Output of a DFT surrogate for known or invented materials

Pm-3m KTaO3 (110) covered by Fm-3m BaSe (100); ML-r2SCAN+rVV10 (remark: this method failed a lab check); interface separation energy: 0.51 J m-2
R-3m LiPb(10-11) on P63mc CdS(10-10), fit 2; ML-r2SCAN+rVV10 (remark: this method failed a lab check); interface separation energy: 0.91 J m-2
P6_3/mmc MoSe2 (0001) covered by Pm-3m ScAl3 (111); ML-r2SCAN+rVV10 (remark: this method failed a lab check); interface separation energy: 0.55 J m-2
P4/mcc NbTe4 (100) covered by R-3m KLaO2 (0001); ML-r2SCAN+rVV10 (remark: this method failed a lab check); interface separation energy: 0.37 J m-2
P4_32_12 SiO2 (101) covered by C2/m SrBi2O4 (100); ML-r2SCAN+rVV10 (remark: this method failed a lab check); interface separation energy: 1.35 J m-2
P4/nmm LaOF (100) covered by Cmcm VB (010), fit 2; ML-r2SCAN+rVV10 (remark: this method failed a lab check); interface separation energy: 1.53 J m-2
Pmn2_1 WSe2 (001) covered by P-3m1 BaMg2Bi2 (0001); ML-r2SCAN+rVV10 (remark: this method failed a lab check); interface separation energy: 0.41 J m-2
Pnma ThSe2(101) on Pm-3m BaSnO3(110); ML-r2SCAN+rVV10 (remark: this method failed a lab check); interface separation energy: 1.38 J m-2
F-43m InP (110) covered by Fm-3m NbN (100); ML-r2SCAN+rVV10 (remark: this method failed a lab check); interface separation energy: 1.13 J m-2
Fd-3m LaRu2 (111) covered by Pbam Y4C5 (110); ML-r2SCAN+rVV10 (remark: this method failed a lab check); interface separation energy: 2.47 J m-2
Cmcm Zr3AlN (001) covered by Im-3m Li (100); ML-r2SCAN+rVV10 (remark: this method failed a lab check); interface separation energy: 1.70 J m-2
Im-3m W(110) on P21/c SrBiO3(010), fit 2; ML-r2SCAN+rVV10 (remark: this method failed a lab check); interface separation energy: 3.75 J m-2